Estimates for ideal, clean interfaces

compound & functional & remark & work of separation [J/m²] \\
\hline
F-43m YPtSb(100) on P42/mnm MnF2(110) & estimated r2SCAN+rVV10 & - & 1.12 \\
Im-3m Li(100) on Fm-3m Cs2PtCl6(110) & estimated r2SCAN+rVV10 & this method failed a lab check: work of separation & 1.36 \\
F-43m CdSe(111)A on P-3m1 Ge2As2Te5(0001) & estimated r2SCAN+rVV10 & - & 0.29 \\
hexagonal MoP(10$\bar{1}$0)/monoclinic Ni$_{3}$Sn$_{4}$(100) & estimated r2SCAN+rVV10 & - & 2.58 \\